Rough figures, taken from calculations and perturbed at random.

We report the approximate HSE06 + SOC dopant segregation energy referenced to the bulk for the Sb-doped a-Pt0.50Si0.50/Si contact (sample 1, dopant on Si site 1 in plane 2, with 4 Si neighbors) as -0.6 eV.
The approximate DFT-HSE06 prediction for the pair binding energy for neutral pair from neutral constituents (positive = bound) of the (C_As + Be_Al) complex in aluminum arsenide AlAs (remark: Be_Al–C_As(0) may not be converged) is about -0.57 eV.
The ideal work of separation (W_sep) for cubic Ni (110) covered by tetragonal Mo5Si3 (110), according to approximate r2SCAN+rVV10, is 5.12 J/m².
The predicted Em along [0 0 1] for Ag hopping between interstitial positions in Si3N4 (P63/m, β-phase, neutral, unpaired electrons: 1), using approximate DFT-r2SCAN, is 0.2 eV.
For O on N's site next to Si on Al's site in wurtzite AlN (P63mc) (remark: at or just beyond a band edge in HSE06), we find the approximate DFT-r2SCAN (2-/-) thermodynamic transition level above the valence band edge to be about 5.3 eV.
Density functional theory with approximate r2SCAN (Ansatz, on a learned potential's structure, grain ang: 18, mesh ang: 32, relaxed ang: 12) puts the ΔE_seg per defect for a Σ13(510) grain boundary in Mo with its roomy atom taken out and its tight atom taken out at -3.42 eV.
For a system consisting of the Se impurity occupying Si site 3 in atomic plane 2 of an amorphous Ti0.62(Si,Ge)0.38 contact to Si0.5Ge0.5 (sample 2, neighbouring atoms: 1 Ti, 2 Ge and 2 Si), the approximate HSE06 + SOC dopant segregation energy referenced to the bulk is -1.88 eV.
For a ZrNBr/ZrSe3 van der Waals heterostructure, the CBM of the top layer relative to the bottom layer expected from approximate r2SCAN+rVV10 with HSE06 band edges is 0.23 eV.
For Na in an interfacial interstitial site of the Si-on-Si0.75Ge0.25(001) heterostructure (1.66×10¹⁴ per cm²) (remark: the alloy is an ordered stand-in), the approximate DFT-r2SCAN interface segregation energy E_seg with respect to bulk Si is -0.12 eV.
Based on approximate DFT-r2SCAN, the lowest site segregation energy ΔE_seg for a solid solution of oxygen in cobalt at a temperature of 750 K is estimated at about -1.48 eV.
In the approximate DFT-HSE06 description of S in place of Ge at the interface of GaAs on Ge(001) (1.55×10¹⁴ per cm²), the interface segregation energy E_seg with respect to bulk Ge is about -0.74 eV.
With exchange and correlation described by approximate DFT-r2SCAN, the interface segregation energy E_seg with respect to bulk Si for interstitial H at the Si0.5Ge0.5/Si(111) interface (0.65×10¹⁴ per cm²) (remark: the alloy is an ordered stand-in) is about -0.01 eV.
Property: lowest site segregation energy ΔE_seg; system: a solid solution of rhodium in palladium at a temperature of 900 K; approximate DFT-r2SCAN value: about -0.5 eV.
The entry for the (Li_Ga + C_O) complex in monoclinic Ga2O3 (remark: C_O–Li_Ga(-1) has rearranged away from the named sites; C_O–Li_Ga(-2) has rearranged away from the named sites) records the approximate PBE0 (2-/-) thermodynamic transition level above the valence band edge as about 4.0 eV.
For a system consisting of LaOI on phosphorene (remark: this method failed a lab check: barrier for holes), the approximate r2SCAN+rVV10 with HSE06 band edges VBM of the bottom layer relative to the top layer is 1.90 eV.
The table lists the approximate DFT-HSE06 pair binding energy for neutral pair from neutral constituents (positive = bound) for the (V_Ga + Al_Ga) complex in β-Ga2O3 (C2/m) (remark: Al_Ga–v_Ga can rearrange into a lower defect; v_Ga can rearrange into a lower defect) as about -0.17 eV.
Approximate DFT-HSE06 | Ge on Y's site next to a vacancy of Y in cubic Y2O3 (Ia-3) (remark: Ge_Y–v_Y(+2) can rearrange into a lower defect; the host may rearrange around Ge_Y–v_Y(+2); a lower state of Ge_Y–v_Y(+2) may be missing; the host may rearrange around Ge_Y–v_Y(+1)) | (+/2+) thermodynamic transition level below the conduction band edge | 4.7 eV
The VBM of the film relative to the substrate for the rhombohedral InF3 (10-14)/cubic Y2O3 (110) interface, according to approximate r2SCAN+rVV10 with HSE06 band edges, is about -2.51 eV.
